| crystal | theory | ΔG_seg (bulk → GB) [eV] |
|---|---|---|
| zinc in silver at 600 K | ML-r2SCAN meta-GGA | -0.14 |